{"formula": "amorphous Al51Zr31Rb12B6 oxide", "xc": "ML-r2SCAN meta-GGA", "remark": "a learned potential made the glass", "static dielectric constant": 12}
{"formula": "a-Si20.8Na8.6Ba7.3B4.1O59.3", "xc": "ML-r2SCAN meta-GGA", "remark": "a learned potential made the glass", "static dielectric constant": 7.1}
{"formula": "amorphous Al41Zr32Fe27 oxide", "xc": "ML-r2SCAN meta-GGA", "remark": "a learned potential made the glass", "static dielectric constant": 15}
{"formula": "amorphous Al51Si44B5 oxide", "xc": "ML-r2SCAN meta-GGA", "remark": "a learned potential made the glass", "static dielectric constant": 5.7}
{"formula": "a-Si32.1Ti3.2O53.1N11.7", "xc": "ML-r2SCAN meta-GGA", "remark": "a learned potential made the glass", "static dielectric constant": 5.3}
{"formula": "a-Sn26.1La6.3In2.4O65.2", "xc": "ML-r2SCAN meta-GGA", "remark": "a learned potential made the glass", "static dielectric constant": 16}
{"formula": "a-Si29.2Y4.8Al2.6O51.4N12.1", "xc": "ML-r2SCAN meta-GGA", "remark": "a learned potential made the glass", "static dielectric constant": 6.6}
{"formula": "amorphous B49Si47Ti4 oxide", "xc": "ML-r2SCAN meta-GGA", "remark": "a learned potential made the glass", "static dielectric constant": 3.7}
{"formula": "amorphous Al74Fe18Si8 oxide", "xc": "ML-r2SCAN meta-GGA", "remark": "a learned potential made the glass", "static dielectric constant": 9}
{"formula": "amorphous germanium-tellurium-sulfur (48 at.% Ge, 18 at.% Te and 34 at.% S)", "xc": "ML-r2SCAN meta-GGA", "remark": "a learned potential made the glass", "static dielectric constant": 22}
{"formula": "a-Y27.8Zr15O28.6N28.6", "xc": "ML-r2SCAN meta-GGA", "remark": "a learned potential made the glass", "static dielectric constant": 23}
{"formula": "a-In19.2Ga13.8Zn8.8O58.2", "xc": "ML-r2SCAN meta-GGA", "remark": "a learned potential made the glass", "static dielectric constant": 14}